Machine-learning estimates, not calculations

Task: estimate the ML-predicted r²SCAN+rVV10 result for Pm-3n Cr3Si(100) on P21/c As2S3(010) (remark: this method failed a lab check: work of separation).
Answer: work of separation (WoS) 2.57 J m-2

Q: What does ML-predicted r²SCAN+rVV10 give for the PdCoO₂(011̄5)/NbIr(100) interface?
A: The work of separation (WoS) is 4.1 J m-2.

Task: estimate the ML-predicted r²SCAN+rVV10 result for the Ba₂ZnN₂(001)/SrCaGe(001) interface.
Answer: work of separation (WoS) 0.97 J m-2

Q: What does ML-predicted r²SCAN+rVV10 give for P63/mmc Tc(0001) on I-42d AgInS2(110) (remark: this method failed a lab check: work of separation)?
A: The work of separation (WoS) is 2.19 J m-2.

Task: estimate the ML-predicted r²SCAN+rVV10 result for the CoSi₂(110)/LaZn₅(0001) interface.
Answer: work of separation (WoS) 2.69 J m-2

Q: What does ML-predicted r²SCAN+rVV10 give for the ZnTe(100)/SiSe₂(010) interface?
A: The work of separation (WoS) is 0.36 J m-2.

Q: What does ML-predicted r²SCAN+rVV10 give for the RhSi(110) (FeSi type)–Au(111) interface (remark: this method has passed no lab check, and failed one on pairs that react)?
A: The interfacial cleavage energy is 2.5 J m-2.

Q: What does ML-predicted r²SCAN+rVV10 give for the MgB₂(101̄1)/Mg₃P₂(110) interface (remark: this method failed a lab check: work of separation)?
A: The work of separation (WoS) is 1.63 J m-2.

Q: What does ML-predicted r²SCAN+rVV10 give for the Ti₅Si₃(101̄0)/BeSe(110) interface (remark: this method failed a lab check: work of separation)?
A: The work of separation (WoS) is 1.86 J m-2.

Q: What does ML-predicted r²SCAN+rVV10 give for the KH(100)/Nd₂O₂S(0001) interface?
A: The work of separation (WoS) is 0.4 J m-2.

Task: estimate the ML-predicted r²SCAN+rVV10 result for the Y₂C(101̄4)/Ru₂Si(010) interface.
Answer: work of separation (WoS) 3.09 J m-2

Task: estimate the ML-predicted r²SCAN+rVV10 result for the Sr₂Sn(100)/AlGaN₂(100) [wurtzite (11-20)] interface.
Answer: work of separation (WoS) 1.25 J m-2

Q: What does ML-predicted r²SCAN+rVV10 give for the HfB₁₂(100)/Sb₂Te₂Se(0001) interface (remark: this method failed a lab check: work of separation)?
A: The work of separation (WoS) is 0.53 J m-2.

Task: estimate the ML-predicted r²SCAN+rVV10 result for P4/nmm SmSF(001) on Pnma YScO3(100).
Answer: work of separation (WoS) 1 J m-2

Task: estimate the ML-predicted r²SCAN+rVV10 result for the Mg₂SiO₄(010)/SrCaSn(100) interface.
Answer: work of separation (WoS) 1.56 J m-2

Q: What does ML-predicted r²SCAN+rVV10 give for the WS₂(0001)/ZnAl₂Se₄(100) interface?
A: The work of separation (WoS) is 0.18 J m-2.